Within ML-DFT-r2SCAN, Ni₇Mn₅V₄O₁₆ (P4̄m2) is found to have an incompressibility of 185 GPa. SrNd₂Hf₂Ga₂O₁₁ (P2₁/c) was studied in ML-DFT-r2SCAN, where its incompressibility equals 182 GPa. BaSrPd₁₀ (Pmmm) was studied in ML-DFT-r2SCAN, where its incompressibility equals 116 GPa. CsNdMgTe₃ (P1̄) was studied in ML-DFT-r2SCAN, where its incompressibility equals 17 GPa.